Rough figures, taken from calculations and perturbed at random

Formula; System; Functional; Remark; Result
wurtzite BeO; F_O-H_i complex; approximate HSE06; "some electrons of F_O–H_i(-4) may be the host's own; F_O–H_i(-4) may not be converged; some electrons of F_O(-3) may be the host's own"; complex binding energy for total charge -4 0.02 eV
diamond; C monovacancy as a nearest neighbour of the V_C defect; approximate HSE06; -; fixed-charge binding energy (q = -1) 3.53 eV
α-quartz SiO2; Sn-on-Si substitution paired with a single Sn atom replacing Si at nearest-neighbour distance; approximate HSE06; -; binding energy in the neutral charge state -0.05 eV
wurtzite GaN; carbon on the gallium site paired with substitutional oxygen on the nitrogen sublattice; approximate HSE06; -; binding energy associated with C_Ga(+1) + O_N(+1) + e⁻ → C_Ga–O_N(+1) 1.92 eV